Estimates for ideal, clean interfaces

formula & functional & remark & work of separation [J/m²] \\
\hline
Ir (001)/BaWO4 (001) interface & ML-estimated r2SCAN+rVV10 & this method failed a lab check: a work of adhesion's change between two substrates & 1.07 \\
tetragonal Ca4As2O (101) with a rhombohedral TlBiTe2 (01-12) overlayer & ML-estimated r2SCAN+rVV10 & - & 0.87 \\
Bi (0001)/RhSi (110) interface & ML-estimated r2SCAN+rVV10 & this method has passed no lab check, and failed one on pairs that react & 0.91 \\
trigonal HfTe2 (0001) with a tetragonal RuO2 (100) overlayer & ML-estimated r2SCAN+rVV10 & - & 0.35 \\
Cmcm InI(010) on P2/c ScNbO4(11-1) & ML-estimated r2SCAN+rVV10 & - & 0.41 \\
hexagonal Zr5Ge3 (0001) with a cubic Nb (111) overlayer & ML-estimated r2SCAN+rVV10 & - & 4.23 \\
monoclinic InTaO4 (110) with a TaN (10-11) (P-62m) overlayer & ML-estimated r2SCAN+rVV10 & this method failed a lab check: work of separation & 2.17 \\
Fddd Sc2Te3(001) on F-43m ZnTe(110) & ML-estimated r2SCAN+rVV10 & - & 0.79 \\
rhombohedral CdCN2 (11-20) with an orthorhombic CaAg (001) overlayer & ML-estimated r2SCAN+rVV10 & this method failed a lab check: work of separation & 1.57 \\
orthorhombic CsPbBr3 (010) with a tetragonal Ba2ZnN2 (001) overlayer & ML-estimated r2SCAN+rVV10 & - & 0.97 \\
cubic ScSe (100) with a cubic YMg (110) overlayer & ML-estimated r2SCAN+rVV10 & - & 1.35 \\
SiO2 (001) (I-42d) with a tetragonal TiGa3 (001) overlayer & ML-estimated r2SCAN+rVV10 & this method failed a lab check: work of separation & 1.9 \\
Pm-3m TiTc(110) on Pm-3m SmRh(100) & ML-estimated r2SCAN+rVV10 & - & 4.32 \\
cubic KHgF3 (110) with a cubic Ir (100) overlayer & ML-estimated r2SCAN+rVV10 & this method failed a lab check: work of separation & 1.88 \\
orthorhombic MoP2 (010) with a tetragonal CoGa3 (100) overlayer & ML-estimated r2SCAN+rVV10 & - & 1.72 \\
cubic HfO2 (111) with a monoclinic MoO2 (010) overlayer & ML-estimated r2SCAN+rVV10 & this method failed a lab check: work of separation & 1.55 \\